Surrogate-model predictions for materials that may not exist:

With ML-DFT (r2SCAN), we obtain for Sr6Pt7Rh2Au5 (space group P4332) a luminous transmittance of a 10 nm thick film of 27.6 %.

Calculations on monoclinic SrBaGaGeN (space group P2_1/m) (at T = 300 K) with ML-DFT (r2SCAN) yield a coherences' conductivity κ_C as a percentage of total lattice thermal conductivity of 3.8.